ML estimates for materials that may not exist

Ti3SiC2/ZnS(110) interface by ML-r²SCAN => areal energy density of the interface -1.43 J m-2
Co3B/GaN(10-10) interface by ML-r²SCAN => areal energy density of the interface 2.50 J m-2